Surrogate-model predictions

film of YH₂(111) on Ca₃GeO(011) by estimated r2SCAN+rVV10 (remark: this method failed a lab check: work of separation) -> work of separation per unit area 1.54 J m⁻²
film of RuAl₂(101) on InTaO₄(010) by estimated r2SCAN+rVV10 -> work of separation per unit area 1.9 J m⁻²
film of CrB(010) on ScNi₂(111) by estimated r2SCAN+rVV10 -> work of separation per unit area 4.98 J m⁻²
film of HfW₂(110) on SrTiO₃(110) by estimated r2SCAN+rVV10 (remark: this method failed a lab check: work of separation) -> work of separation per unit area 2.66 J m⁻²
film of Ag₂F(011̄1) on TiCoSb(110) by estimated r2SCAN+rVV10 (remark: this method failed a lab check: work of separation) -> work of separation per unit area 1.87 J m⁻²
film of InSe(0001) (P6̄m2) on PbClF(001) by estimated r2SCAN+rVV10 -> work of separation per unit area 0.18 J m⁻²
film of NbSb₂(101̄) on WS₂(0001) by estimated r2SCAN+rVV10 (remark: this method failed a lab check: work of separation) -> work of separation per unit area 0.29 J m⁻²
film of Zn(0001) on AlO₂H(100) by estimated r2SCAN+rVV10 (remark: this method failed a lab check: work of separation) -> work of separation per unit area 0.3 J m⁻²